Machine-learning estimates, not calculations

crystal; functional; remark; result
cubic Ti3InN (100)/hexagonal Tl (0001); ML-r2SCAN+rVV10; -; interface separation energy 1.6 J/m2
cubic NiAl (110)/hexagonal Hf (10-10); ML-r2SCAN+rVV10; -; interface separation energy 3.6 J/m2
hexagonal Mg (10-11)/cubic HfRu (110); ML-r2SCAN+rVV10; -; interface separation energy 2.7 J/m2
P63/mmc Mg(0001) on I4/mcm Pt3Ge(211); ML-r2SCAN+rVV10; -; interface separation energy 3.2 J/m2
CuPd (110)–Sc-terminated ScB2 (11−21) (aluminium diboride type) interface; ML-r2SCAN+rVV10; this method has passed no lab check, and failed one on pairs that react; work of interfacial separation per unit area 2.9 J/m2
orthorhombic BaBr2 (100)/cubic KBr (100); ML-r2SCAN+rVV10; -; interface separation energy 0.2 J/m2
tetragonal Co2B (211)/cubic Cs (110); ML-r2SCAN+rVV10; -; interface separation energy 1 J/m2
tetragonal NbP (001)/cubic AlAs (110); ML-r2SCAN+rVV10; this method failed a lab check: work of separation; interface separation energy 2.6 J/m2
cubic NdB6 (111)/tetragonal In (101); ML-r2SCAN+rVV10; -; interface separation energy 1.1 J/m2
orthorhombic Mo2C (010)/monoclinic Te2O5 (001); ML-r2SCAN+rVV10; this method failed a lab check: work of separation; interface separation energy 2.3 J/m2
cubic Pd (110)/cubic AlP (100); ML-r2SCAN+rVV10; this method failed a lab check: work of separation; interface separation energy 3.6 J/m2
I-42d CdSiAs2(101) on F-43m GaAs(110); ML-r2SCAN+rVV10; -; interface separation energy 0.7 J/m2
rhombohedral KTbS2 (10-14)/orthorhombic BaH2 (100); ML-r2SCAN+rVV10; -; interface separation energy 0.9 J/m2
cubic K2Pt (110)/cubic Th3P4 (110); ML-r2SCAN+rVV10; -; interface separation energy 1.3 J/m2
La (111)–InTaO4 (−111) (wolframite type) interface; ML-r2SCAN+rVV10; this method failed a lab check: a work of adhesion's change between two substrates; work of interfacial separation per unit area 2.9 J/m2
P63/mmc Ta4AlC3(0001) on P63/mmc Co(0001); ML-r2SCAN+rVV10; -; interface separation energy 5 J/m2
I4/mmm SrGa4(112) on P4/nmm CaHBr(001); ML-r2SCAN+rVV10; this method failed a lab check: work of separation; interface separation energy 0.3 J/m2
tetragonal Nb21S8 (100)/tetragonal Hf2Ge (101); ML-r2SCAN+rVV10; -; interface separation energy 3.1 J/m2
orthorhombic ZrSi (010)/cubic PrCd (110); ML-r2SCAN+rVV10; -; interface separation energy 2.1 J/m2
Pm-3n W(100) on R-3m SrSn2As2(0001); ML-r2SCAN+rVV10; -; interface separation energy 2.4 J/m2
Ru (0001)–B-terminated MgB2 (10−14) (aluminium diboride type) interface; ML-r2SCAN+rVV10; this method has passed no lab check, and failed one on pairs that react; work of interfacial separation per unit area 3.7 J/m2
P21/m ZrTe3(001) on P4/nmm BaHBr(001); ML-r2SCAN+rVV10; this method failed a lab check: work of separation; interface separation energy 0.2 J/m2
Fd-3m HfMo2(100) on Pm-3n V3Si(100); ML-r2SCAN+rVV10; -; interface separation energy 5.1 J/m2
Nb(110) on NbC(001) (rock salt structure); ML-r2SCAN+rVV10; this method has passed no lab check, and failed one on pairs that react; work of interfacial separation per unit area 3.7 J/m2